| Crystal | Symmetry | Case | Method | Remark | Result |
|---|---|---|---|---|---|
| monoclinic Ba4CeFe3SbO12 | P21/c | - | ML-r²SCAN+U | without LO-TO splitting | maximum zone-center phonon frequency (no LO-TO splitting) 730 1/cm |
| orthorhombic TlTaS3 | Pnma | N substituting for S | ML-r²SCAN with HSE06 band edges | further charges may be stable | ε(0/-1) − Ev 0.1 eV |
| ZnGa2SiP4 | I-42m | (102) surface | ML-r2SCAN | - | surface energy 1.0 J/m2 |
| Rh(001) on MgF2(101) (rutile structure) | - | - | ML-r²SCAN+rVV10 | this method failed a lab check | ideal work of separation 0.7 J/m2 |
| MoB on ZnO(000-1) | - | - | ML-r²SCAN with HSE06 band edges | this method failed a lab check | Ec − EF at the interface -0.2 eV |
| HgCdS (Hg content 50%)/InAlP (In content 62.5%) heterostructure, pseudomorphic on In0.375Al0.625As(001) | - | - | ML-HSE06 + SOC | this method failed a lab check | valence band offset Ev(Hg0.5Cd0.5S) − Ev(In0.625Al0.375P) -0.3 eV |
| orthorhombic Na2SnTe2Se | Cmc21 | Se on the Te site, in the growth that favours it most | ML-r²SCAN+rVV10 with HSE06 band edges | further charges may be stable | formation energy with the Fermi level at midgap 0.0 eV |
| CuHfGeO4 | Pnma | - | ML-r²SCAN+U and PBEsol+U | - | electronic part of the relative permittivity (εel) 5.4 |
| V2CuRhAuHg | Amm2 | (100) surface | ML-r2SCAN | - | surface energy 1.1 J/m2 |
| rhombohedral GaPd3Pt9Au2 | R-3m | - | ML-r2SCAN | - | Drude plasma frequency 4.8 eV |
| monoclinic As3N5 | C2/c | N self-interstitial | ML-r²SCAN with HSE06 band edges | further charges may be stable | ε(+1/0) − Ev 1.3 eV |
| rhombohedral BaZn(CO3)2 | R-3 | (10-14) face | ML-r2SCAN | - | IP 6.0 eV |
| orthorhombic Rb3VS4 | Pnma | - | ML-r²SCAN+rVV10 | - | electron band mass 4 m0 |
| cubic Zr31PN32 | Pm-3m | - | ML-r2SCAN | - | B0 260 GPa |
| crystalline Ti3Nb on top of a-HfSiO4 | - | - | ML-r2SCAN | a learned potential made the glass; this method failed a lab check | metal gate effective work function 4.0 eV |
| monoclinic BiInAl2S6 | C2/c | In vacancy, in the growth that favours it most | ML-r²SCAN+rVV10 with HSE06 band edges | further charges may be stable | formation energy with the Fermi level at midgap 1.6 eV |
| orthorhombic Ba(OH)Br | Pnma | - | ML-r2SCAN | without LO-TO splitting | maximum zone-center phonon frequency (no LO-TO splitting) 3775 1/cm |
| triclinic Ti27H28AsI2PPd | P1 | - | ML-HSE06 | - | predicted bandgap 0.2 eV |
| CsSrLiY2GeO6 | P-1 | - | ML-HSE06 | - | predicted bandgap 3.8 eV |
| a-Hf-Si-Zr-O-N (cation ratio Hf:Si:Zr = 69:28:3, N/(N+O) = 0.48) | - | - | ML-r²SCAN+rVV10 | a learned potential made the glass | elastic modulus 156 GPa |
| monoclinic Ca2AlSi | P21/m | paired Ca-on-Si and Si-on-Ca antisites, charge: 0 | ML-r2SCAN | - | ΔE for site exchange of a nearby atom pair 3.4 eV |
| AgGaSiO4 | P-1 | (010) surface, from the bulk band edges | ML-HSE06 | - | IP 7.7 eV |
| monoclinic Na3AgHg2S4 | C2/m | - | ML-HSE06 | - | predicted bandgap 2.2 eV |
| orthorhombic Na2CrO4 | Fddd | - | ML-r2SCAN | - | hole mass 5 m0 |